N on O's site in LaGa7O12 in P-1 was studied in ML-r2SCAN with HSE06 band edges (remark: further charges may be stable), where its transition level above valence band (+1/0) equals 1.2 eV. A H interstitial (H_i) in GeS2 in P63mc was studied in ML-HSE06 hybrid DFT (remark: further charges may be stable), where its transition level above valence band (+1/0) equals 1.5 eV. A Se-on-In antisite defect (SeIn) in In2SiSe in I-42d was studied in ML-DD-RSH-CAM (remark: further charges may be stable), where its transition level above valence band (+1/0) equals 0.2 eV. Within ML-HSE06 hybrid DFT, a Si substitutional on B (SiB) in BaHf(BO3)2 in R-3c (remark: further charges may be stable) is found to have a transition level above valence band (+1/0) of 3.8 eV. Within ML-HSE06 hybrid DFT, Ga on Cd's site in La3CdGaSe7 in P63 (remark: further charges may be stable) is found to have a transition level above valence band (+1/0) of 1.8 eV. An I substitutional on Te (ITe) in BaMgTe2 in Pnma was studied in ML-r2SCAN+rVV10 with HSE06 band edges (remark: further charges may be stable), where its transition level above valence band (+1/0) equals 1.9 eV. Within ML-r2SCAN+rVV10 with HSE06 band edges, Sr on Ag's site in Ag2CdSnS4 in Pc (remark: further charges may be stable) is found to have a transition level above valence band (+1/0) of 1.5 eV. Within ML-r2SCAN+rVV10 with HSE06 band edges, Se on As's site in As2TeSe2 in C2/m (remark: further charges may be stable) is found to have a transition level above valence band (+1/0) of 0.4 eV. A Ga substitutional on In (GaIn) in Bi3InSn2Se8 in C2/m was studied in ML-HSE06 hybrid DFT (remark: further charges may be stable), where its transition level above valence band (+1/0) equals 0.0 eV. Interstitial In in InFeO3 in R-3 was studied in ML-r2SCAN with HSE06 band edges (remark: further charges may be stable), where its transition level above valence band (+1/0) equals 3.3 eV. Within ML-HSE06 hybrid DFT, a Ni substitutional on Zn (NiZn) in cation-ordered wurtzite Zn3WN4 (remark: further charges may be stable) is found to have a transition level above valence band (+1/0) of 0.6 eV. An Al-on-Zn antisite defect (AlZn) in ZnAl4As4Se in R3m was studied in ML-HSE06 hybrid DFT (remark: further charges may be stable), where its transition level above valence band (+1/0) equals 2.2 eV.